Machine-learning estimates, not calculations

surrogate r²SCAN+rVV10 run on Ag₂O(100) (Pn-3m) with a TbMg(100) (Pm-3m) overlayer (remark: this method failed a lab check: work of separation) finished: work of separation = 4.7 J/m²
surrogate r²SCAN+rVV10 run on ThCu₂P₂(10-11) (P-3m1) with an AlInN₂(100) (Pmc2₁) [wurtzite (11-20)] overlayer finished: work of separation = 1.7 J/m²
surrogate r²SCAN+rVV10 run on Nb₅Si₃(110) (I4/mcm) with a NbGe₂(10-10) (P6₂22) overlayer finished: work of separation = 4.1 J/m²
surrogate r²SCAN+rVV10 run on Ir(111) in contact with CaWO₄(112) (remark: this method failed a lab check: a work of adhesion's change between two substrates) finished: work of separation = 0.8 J/m²
surrogate r²SCAN+rVV10 run on Im-3m Nb(111) on Fd-3m C(100) (remark: this method failed a lab check: work of separation) finished: work of separation = 5.5 J/m²
surrogate r²SCAN+rVV10 run on Fm-3m Pd(111) on Pm-3n Mo3Ga(100) finished: work of separation = 4.6 J/m²
surrogate r²SCAN+rVV10 run on Ti₃O(0001) (P-31c) with an Au(111) (Fm-3m) overlayer finished: work of separation = 4.7 J/m²
surrogate r²SCAN+rVV10 run on P63/mmc Zr(10-11) on Fm-3m ThO2(110) (remark: this method failed a lab check: work of separation) finished: work of separation = 1.6 J/m²